A fitted model's guesses for real and hypothetical materials (not first-principles results)

amorphous Ti63Zr28Ba9 oxide was studied in ML-r2SCAN with HSE06's shift (remark: a learned potential made the glass; this method failed a lab check), where its estimated Tauc gap equals 4.23 eV.
Within ML-HSEsol, SnTi2O6 [C2/m] is found to have an estimated band gap of 3.76 eV.
The (10-11) surface of NbN [P-62m] was studied in ML-RPBE, where its adsorption energy of CO by RPBE equals -1.43 eV.
melt-quenched amorphous S51As49 was studied in ML-r²SCAN (remark: a learned potential made the glass), where its static dielectric constant equals 9.4.
The (10-14) surface plane of potassium aluminum sulfide KAlS2 [R-3m] was studied in ML-r2SCAN+rVV10, where its ionization potential equals 4.92 eV.
Within ML-r²SCAN, the (0001) surface plane of niobium nitride Nb3N [R-3m] is found to have a surface energy of 2.53 J/m².
Within ML-r²SCAN, ZnNi(CN)4 [P42/mcm] is found to have a hole mass of 7.4 m_e.
Within ML-r2SCAN with HSE06 band edges, the point defect Br_{O} in titanium oxide TiO2 [I41/amd] (remark: further charges may be stable) is found to have a transition level above valence band (+1/0) of 3.67 eV.
Sr3In4Sn2 [C2/m] was studied in ML-r²SCAN, where its energy of formation equals -0.59 eV per atom.
amorphous Si56Al22Zr22 oxynitride with 84% N was studied in ML-r2SCAN with HSE06's shift (remark: a learned potential made the glass; this method failed a lab check), where its estimated Tauc gap equals 3.49 eV.
The (102) surface plane of parahopeite (Zn3(PO4)2·4H2O) was studied in ML-r²SCAN, where its ionization potential equals 7.08 eV.
The (100) surface plane of Sc-Mn-Pt compound ScMnPt2 [P4/mmm] was studied in ML-r²SCAN, where its surface energy equals 1.79 J/m².
ScTi4Al8GaAg2 [P-3m1] was studied in ML-r²SCAN, where its plasma frequency equals 2.87 eV.
Within ML-r²SCAN, the scandium iridium silicide Sc4IrSi [P4/mcc] is found to have an estimated band gap of 0.00 eV.
Within ML-r2SCAN+rVV10 with HSE06 band edges, ThCu2P2(0001)/BiGaO3(001) is found to have a valence offset (film less substrate) of 2.43 eV.
Within an ML model of the study of adsorption in HSE06+D4 (starting from r2SCAN's structures), the (001) surface plane of Zr-Ga compound Zr3Ga4 [Immm] is found to have an adsorption energy of OH by HSE06+D4 of -1.45 eV.